Learned estimates of DFT results for materials that may not exist (not simulated directly):

[ML-r2SCAN+rVV10 with HSE06 band edges] tetragonal WSi2(101) deposited on tetragonal MnO2(100) (remark: this method failed a lab check): electron injection barrier = 0.29 eV
[an ML model of a dielectric-dependent hybrid + spin-orbit coupling] β-Al0.75In0.5Ga0.75O3/β-Al1.5Ga0.5O3 on β-Al0.25Ga1.75O3(−201) (remark: this method failed a lab check): ΔEv (β-Al0.75In0.5Ga0.75O3 relative to β-Al1.5Ga0.5O3) = 0.70 eV
[ML-r²SCAN] orthorhombic Hf2(GeN2)N2 (Immm, No. 71): estimated energy band gap = 0.15 eV
[ML-r²SCAN] rhombohedral SrLaIn2Pt3 (R-3m, No. 166): bulk elastic modulus = 81 GPa